Machine-learning estimates, not calculations

ferroelectric orthorhombic HfO2, substitutional Cu on the Hf site paired with substitutional Cd on the Hf site (Cu_{Hf}–Cd_{Hf}) by ML-predicted HSE06 (remark: shallow levels aren't counted) -> (−/2−) charge transition level above the VBM 1.36 eV
α-GaN, substitutional S on the N site paired with substitutional F on the N site (S_{N}–F_{N}) by ML-predicted HSE06 -> E_b (energy released on pairing) for Fermi level at the valence band maximum -0.79 eV
β-Si3N4, N-vacancy-assisted migration of N-site Se, +2 charge state by ML-estimated r2SCAN -> migration barrier 5.07 eV
cubic Y2O3 [Ia-3], La on Y's site next to Ti on Y's site by ML-HSE06 -> E_b (energy released on pairing) for neutral defects 0.2 eV
zinc-blende GaSb [F-43m], I on Sb's site next to Te on Sb's site by ML-HSE06 -> E_b (energy released on pairing) for Fermi level in the middle of the gap -0.33 eV
ordered Hf0.5Zr0.5O2 [Pc], substitutional W on the Zr site paired with substitutional Ge on the Hf site (W_{Zr}–Ge_{Hf}), ordered arrangement of the alloy atoms by ML-predicted HSE06 (remark: shallow levels aren't counted) -> (2+/+) charge transition level above the VBM 3.3 eV
anatase TiO2, Mn at an interstitial site paired with substitutional Mg on the Ti site (Mn_{i}–Mg_{Ti}) by ML-HSE06 -> E_b (energy released on pairing) for (Mg_{Ti}-Mn_{i})^5+ from Mg_{Ti}^2- + Mn_{i}^7+ 1.95 eV
3C-SiC [F-43m], substitutional H on the Si site paired with substitutional B on the C site (H_{Si}–B_{C}) by estimated HSE06 -> E_b (energy released on pairing) for (B_{C}-H_{Si})^2- from B_{C}^- + H_{Si}^- 0.5 eV